CaMoO4(001) [I4_1/a] on top of Ti(0001) [P6_3/mmc] by ML-r2SCAN+rVV10 -> shortest distance across 2.00 Å
TiC(100) [Fm-3m] on top of YScO3(001) [Pnma] by ML-r2SCAN+rVV10 -> shortest distance across 1.92 Å
PbClF(001) [P4/nmm] on top of AlB2(10-12) [P6/mmm] by ML-r2SCAN+rVV10 -> shortest distance across 2.49 Å
TbMg(110) [Pm-3m] on top of AgAlSe2(101) [I-42d] by ML-r2SCAN+rVV10 -> shortest distance across 2.67 Å
PrCd(111) [Pm-3m] on top of ZnTe(110) [F-43m] by ML-r2SCAN+rVV10 -> shortest distance across 2.82 Å
BAs(110) [F-43m] on top of MoTe2(0001) [P6_3/mmc] by ML-r2SCAN+rVV10 -> shortest distance across 3.64 Å
Cu3TaS4(110) [P-43m] on top of La2SiO5(10-1) [P2_1/c] by ML-r2SCAN+rVV10 -> shortest distance across 1.88 Å
PrScO3(100) [Pnma] on top of Si(100) [Fd-3m], coincidence cell 2 by ML-r2SCAN+rVV10 -> shortest distance across 1.71 Å
Pbcn Mo2C(111) on Fd-3m Si(110) by ML-r2SCAN+rVV10 -> shortest distance across 1.98 Å
La2O2Te(101) [I4/mmm] on top of CrS3(100) [Pnma] by ML-r2SCAN+rVV10 -> shortest distance across 3.08 Å
Ti2N(210) [P4_2/mnm] on top of Sb2TeSe2(0001) [R3m] by ML-r2SCAN+rVV10 -> shortest distance across 2.60 Å
Nb3S4(10-10) [P6_3/m] on top of AlN(0001)A [P6_3mc] by ML-r2SCAN+rVV10 -> shortest distance across 2.06 Å